Estimates, from a fitted model

Columns: ML-estimated volume per atom [Å³]; ML-estimated thermal conductivity [W/(m K)]; ML-estimated formation enthalpy [eV atom⁻¹]; ML-estimated Debye temperature [kelvin]
CrNbGaC: 12.64, 15.9, -0.38, 498
AsMgNaO4 (No. 19): 12.18, 3.30, -2.25, 495
PbTl2C2O6: 16.00, 0.83, -1.28, 190
In2Bi4Pb4S10.4Se2.6: 25.6, 0.60, -0.47, 193
C12H8Br2CoN4Se2 (No. 2): 13.86, 2.16, 0.07, 213
NaTe4K2: 37.1, 0.64, -0.78, 148
Pr2B2Ni3S2O7: 12.67, 3.15, -2.26, 392
MgAlH4O2Br5 (Imma): 19.60, 1.00, -1.42, 195